orthorhombic Mn₂ZrNbO₈ [Cmmm] by ML-r2SCAN+U => estimated band gap 0.0 eV
Zr2As [P4/nmm], (101) surface by ML-DFT (r2SCAN) => surface energy 1.7 J/m²
Al0.59Ti0.23B0.14Si0.04O1.64 glass by ML-r2SCAN with HSE06's shift (remark: a learned potential made the glass; this method failed a lab check) => estimated Tauc gap 4.3 eV
Co (0001)/monolayer GaS by ML-r2SCAN+rVV10 with HSE06 band edges (remark: this method failed a lab check) => electron barrier 0.6 eV
tetragonal ScNiBiO [P4/nmm], (001) face by ML-RPBE => adsorption energy of S by RPBE -1.2 eV
tetragonal TaBeB [I4̄m2] by ML-DFT (r2SCAN) => estimated band gap 0.0 eV
hexagonal ZrNi₃ (101̄1)/tetragonal Cu₂WS₄ (001) contact by ML-r2SCAN+rVV10 with HSE06 band edges (remark: this method failed a lab check) => electron barrier 0.7 eV
Nb5BiSi [P4/mmm] by ML-PBEsol + spin-orbit coupling => resistivity at 300 K 54 μΩ cm